Task: estimate the ML-HSE06 result for amorphous Si17As17Te44Ga22 (remark: a learned potential made the glass).
Answer: predicted gap without tail states 1.7 eV

Q: What does ML-r2SCAN on a learned potential's paths give for sulfur vacancy (V$_\text{S}$) diffusion in InS (space group Fm$\bar{3}$m, cubic) (path: the easiest)?
A: The migration barrier is 1.0 eV.

Task: estimate the ML model of the study of a defect (r2SCAN, against HSE06's band edges) result for interstitial H in In3Ga5O12 (space group Ia-3d) (remark: further charges may be stable).
Answer: defect's formation energy in mid-gap, under the growth that favours it -0.3 eV

Task: estimate the ML-r2SCAN result for AgZn deposited on 3C-SiC(001).
Answer: interface energy 1.7 J/m²